Ba7IrS11Zr in P1, #1, sulfur vacancy (V_{S}), under the most favorable growth conditions for the defect by ML-r2SCAN+rVV10 with HSE06 band edges (remark: further charges may be stable) => formation energy with Fermi level in mid gap 1.28 eV
TaGe2 on 3C-SiC(110) by ML-DFT-r2SCAN => interface energy 2.52 J/m²